Estimates, from a fitted model

ML-estimated θ_D [kelvin]:
LiSb [#123], 213
CRu<sub>6</sub>Ti<sub>6</sub>, 461
BeO<sub>6</sub>Sr<sub>2</sub>Y, 440
Sn<sub>4</sub>Pd<sub>0.01</sub>Pt<sub>0.99</sub>, 218
GaPd<sub>3</sub>, 304
CGeRe<sub>2</sub>Ta, 315
Br<sub>6</sub>GeSr, 150
Hf2.5Ni2Sn0.5, 284
AuB<sub>4</sub>, 539
MnOZn<sub>3</sub>, 334
Cd<sub>3</sub>S<sub>6</sub>Sn<sub>2</sub>, 219
Mg2CoSb8, 245
Nb5Pb2Ag, 246
RbFe2P2, 331
Sr<sub>2</sub>Zr, 164
Ir0.58Rh0.36Se1.9O0.1, 238
In<sub>0.56</sub>Nb<sub>0.24</sub>CoSb, 326
Ag<sub>5</sub>Ca<sub>2</sub>Se<sub>6</sub>, 182
Ca<sub>0.85</sub>Sr<sub>0.15</sub>P<sub>3</sub>, 359
Au<sub>0.59</sub>Pt<sub>0.41</sub>, 202
CeZn<sub>4</sub>, 262
NaCdH4Cl3O2, 232
CuIr2Te3.86S0.14, 159
Nb<sub>2</sub>Ni, 357